# Learned estimates of DFT results for possibly hypothetical materials

Cl replacing F (Cl_{F}) in AgF2O2V in P21, #4 (in the growth environment that most promotes this defect) was studied in ML-r2SCAN with HSE06 band edges (remark: further charges may be stable), where its formation energy with Fermi level in mid gap equals 0.95 eV.
the InP0.875As0.125/Zn0.5Cd0.5Se0.6875Te0.3125 interface, coherently strained to (110)-oriented AlSb was studied in ML-HSE06 with spin–orbit coupling (remark: this method failed a lab check), where its electron barrier from the first layer into the second equals 0.35 eV.
Within ML-r2SCAN meta-GGA, the (20-21) face of Se6Ta3Y in P6322, #182 is found to have a surface energy of 1.01 J/m2.
Within ML-r2SCAN with HSE06 band edges, Li replacing Ca (Li_{Ca}) in Ca7GaN2P5Zn2 in P63/mcm, #193 (in the growth environment that most promotes this defect) (remark: further charges may be stable) is found to have a formation energy with Fermi level in mid gap of 0.82 eV.
The (21-30) face of Au5Sn in P6/mmm, #191 was studied in ML-r2SCAN meta-GGA, where its surface energy equals 0.70 J/m2.
CeMgO6W in P31m, #157 was studied in ML-HSE06 hybrid DFT, where its estimated band gap equals 3.43 eV.
Within ML-HSE06 hybrid DFT, Ba3Ge2O8Sn in P21, #4 is found to have an estimated band gap of 4.16 eV.
Within ML-r2SCAN with HSE06's shift, a-AsSeS (atomic ratio As:Se:S = 55:30:15) (remark: a learned potential made the glass; this method failed a lab check) is found to have an estimated Tauc gap of 1.43 eV.
NPSr3 in P1, #1 was studied in ML-r2SCAN+rVV10, where its shear modulus equals 25.1 GPa.
Within an ML model of the study of adsorption in HSE06 (starting from r2SCAN's structures), the (1-10) face of La2Mo4O15 in P-1, #2 is found to have an adsorption energy of CO by HSE06 of -0.26 eV.
IrO4Ta in Pna21, #33 was studied in ML-r2SCAN meta-GGA, where its mean electron effective mass equals 2.11 m_e.
H replacing O (H_{O}) in monoclinic Bi4O12Ti3 was studied in ML-r2SCAN with HSE06 band edges (remark: further charges may be stable), where its transition level above valence band (+1/0) equals 3.20 eV.
Within ML-HSE06 hybrid DFT, Ag8S2Te in C2/m, #12 is found to have an estimated band gap of 0.00 eV.
Within ML-r2SCAN meta-GGA, AlC2Zr3 in P63/mmc, #194 (remark: without LO-TO splitting) is found to have a highest zone-center phonon frequency of 602 cm-1.
Pt diffusing interstitially in PtRhTe3 in R-3m, #166 (path: the easiest) was studied in ML-r2SCAN on a learned potential's paths, where its migration barrier equals 1.14 eV.
Mg replacing In (Mg_{In}) in In6MoO12 in R-3, #148 was studied in an ML model of the study of a defect (r2SCAN, against HSE06's band edges) (remark: further charges may be stable), where its defect's formation energy in mid-gap, under the growth that favours it equals 1.28 eV.